Q: What does ML-hybrid DFT (HSE06) give for Y4HfGe3Se3SO10 (space group #2)?
A: The predicted min. direct gap (incl. SOC) is 2.90 eV.

Task: estimate the ML-r2SCAN+rVV10 result for a copper(111) (Fm-3m)/TiGa3(001) (I4/mmm) stack.
Answer: contact potential difference (CPD) 0.58 eV

Q: What does ML-r2SCAN+rVV10 give for a CoPt(101) (P4/mmm)/potassium(110) (Im-3m) stack?
A: The shortest nearest-neighbour distance across the interface is 3.08 Å.

Q: What does ML-DFT (r2SCAN) give for InCu2Ni8 intermetallic (space group #12)?
A: The minimum plasma frequency is 4.05 eV.

Q: What does ML-DFT (r2SCAN) give for BaLaInCu3Au3 (space group #187)?
A: The volume-normalised absorption cross-section of a small spherical particle in water over 700–1350 nm is 5.09 μm²/μm³.

Q: What does ML-HSE06 with spin–orbit coupling give for the junction between In0.1875Ga0.8125As0.1875P0.8125 and InxAl1−xP (x = 0.125) on AlAs0.875P0.125(001)?
A: The predicted Eg(In0.1875Ga0.8125As0.1875P0.8125) is 1.87 eV.

Q: What does ML-r2SCAN+rVV10 and r2SCAN give for Cs2GeAs2 (space group #72)?
A: The Eb (hole polaron) is 35 meV.

Task: estimate the ML-r2SCAN+rVV10 result for Y4PbGe2Te6 (space group #5).
Answer: hole density-of-states effective mass 1.26 m_e

Q: What does ML-r2SCAN and r2SCAN+rVV10 give for Li3In2GaSe6 (space group C2)?
A: The lattice contribution to the static dielectric constant is 3.25.

Q: What does ML-DFT (r2SCAN) give for Eu5O4(CO3)2Cl3 (space group C2/m)?
A: The saturation magnetisation μ_0M_s is 1.170 T.

Task: estimate the ML-DFT (r2SCAN) result for NiAl4 intermetallic (space group #87).
Answer: resistivity × MFP along the best axis 9.6 ×10⁻¹⁶ Ω m²

Q: What does ML-DFT (r2SCAN) give for BaSrSc8Ga4Ge3 (space group #2)?
A: The reflectivity at 550 nm is 47.7 %.

Task: estimate the ML-r2SCAN+rVV10 with HSE06 band edges result for Sr4P2O(001) (I4/mmm)/CuBSe2(110) (I-42d).
Answer: electron barrier from CuBSe2 into Sr4P2O 0.24 eV

Task: estimate the ML-DFT (r2SCAN) result for SrPd2In2 intermetallic (space group #129).
Answer: ε2 at 1.5 eV excluding the intraband (Drude) term 17.2

Q: What does ML-r2SCAN with HSE06 band edges give for a substitutional S impurity at the N site in strontium beryllium nitride (SrBe2N2) (space group #140) (remark: further charges may be stable)?
A: The transition level ε(+1/0) measured down from the CBM is 0.04 eV.

Task: estimate the ML-DFT (r2SCAN) result for Sr2PdC6H3 (space group #165).
Answer: vibrational contribution to the free energy at 298 K 115 meV atom⁻¹